crystal & space group & functional & result \\
\hline
Sc3Au & Pm-3n & ML-r²SCAN & ħω_p 2.08 eV \\
Tb2Al3Ge4 & Cmce & ML-r²SCAN & ħω_p 3.58 eV \\
Pd$_{5}$InAs & P4/mmm & ML-r²SCAN & ħω_p 3.37 eV \\
CaMg$_{6}$Ga$_{6}$ & Immm & ML-r²SCAN & ħω_p 5.46 eV \\
AgAsIr$_{4}$Pd$_{2}$ & P3m1 & ML-r²SCAN & ħω_p 5.49 eV \\
HfTa3C2 & P3m1 & ML-r²SCAN & ħω_p 3.33 eV \\
Y4AgGa12 & Im-3m & ML-r²SCAN & ħω_p 4.15 eV \\
ZrRuIrMn & P6mm & ML-r²SCAN & ħω_p 2.92 eV \\
AgZr$_{2}$Pd$_{9}$ & I4/mmm & ML-r²SCAN & ħω_p 3.95 eV \\
ErIn2Ga4 & Cmmm, No. 65 & ML-r²SCAN & ħω_p 6.10 eV \\
Mn$_{12}$FeCo$_{6}$As$_{19}$ & P6$_{3}$mc & ML-r²SCAN & ħω_p 2.11 eV \\
Y$_{3}$Mg$_{9}$Ga$_{8}$Au$_{4}$ & R3m & ML-r²SCAN & ħω_p 3.48 eV \\
Dy$_{7}$Ni$_{4}$ZnGe$_{12}$ & P4/m & ML-r²SCAN & ħω_p 3.13 eV \\
Ca2OsH2 & I4/mmm & ML-r²SCAN & ħω_p 3.08 eV \\
Cs$_{8}$Po & I4/m & ML-r²SCAN & ħω_p (r²SCAN) 2.17 eV \\
Sc$_{4}$RhAl$_{3}$ & P4/mmm & ML-r²SCAN & ħω_p 3.25 eV \\
Ni$_{5}$AlP$_{2}$ & Immm & ML-r²SCAN & ħω_p 4.15 eV \\
SrCaZn2In2 & P-3m1 & ML-r²SCAN & ħω_p 3.88 eV \\
TaMo & P4/nmm & ML-r²SCAN & ħω_p 7.17 eV \\
Ti$_{6}$CuGa$_{2}$ & P$\bar{6}$2m & ML-r²SCAN & ħω_p 2.47 eV \\
Nb$_{2}$SiCAs$_{2}$ & P$\bar{4}$m2 & ML-r²SCAN & ħω_p 3.01 eV \\
MgIn$_{2}$Sn$_{6}$ & C2/m & ML-r²SCAN & ħω_p 5.92 eV \\
Zn$_{6}$Co$_{2}$Pd$_{3}$Pt$_{6}$Rh$_{4}$ & Pm & ML-r²SCAN & ħω_p 3.53 eV \\
Pd$_{8}$PtIn$_{2}$ & C2/m & ML-r²SCAN & ħω_p 3.92 eV \\
Ni2FeS3 & Pmmn & ML-r²SCAN & ħω_p 2.02 eV \\
Pd$_{5}$Au$_{6}$Sn & Immm & ML-r²SCAN & ħω_p 5.38 eV \\
Rb$_{2}$AmO$_{3}$ & C2/m & ML-r²SCAN+rVV10 & ħω_p 0.64 eV \\
FeRuNi3 & C2/m & ML-r²SCAN & ħω_p 3.68 eV \\
Cu$_{2}$ZnNiO$_{5}$ & R$\bar{3}$m & ML-r²SCAN+U & ħω_p 1.46 eV \\
Ba$_{2}$YAg$_{4}$ & Immm & ML-r²SCAN & ħω_p 3.26 eV \\
Zr$_{5}$ZnPb$_{3}$ & P6$_{3}$/mcm & ML-r²SCAN, from the Fermi surface & average plasma frequency ω$_{p}$ 2.69 eV \\
Cr$_{2}$Rh$_{5}$Ge & Pbam & ML-r²SCAN & ħω_p 2.93 eV \\